Approximate values from a learned model for real and hypothetical materials:

[ML-r²SCAN] amorphous Si–Sc–O–N (20 at.% Si, 17 at.% Sc, 58 at.% O and 5 at.% N) (remark: a learned potential made the glass): energy of formation = -3.08 eV per atom
[ML-r²SCAN] amorphous Si–Sc–Ti–O–N (26.8 at.% Si, 7 at.% Sc, 2.9 at.% Ti, 50 at.% O and 13.3 at.% N) (remark: a learned potential made the glass): energy of formation = -2.62 eV per atom
[ML-r2SCAN+D3] amorphous GaAsSeS (atomic ratio Ga:As:Se:S = 11:14:56:19) (remark: a learned potential made the glass): energy of formation = -0.13 eV per atom
[ML-r2SCAN+D3] amorphous SiTeS (atomic ratio Si:Te:S = 19:71:10) (remark: a learned potential made the glass): energy of formation = -0.02 eV per atom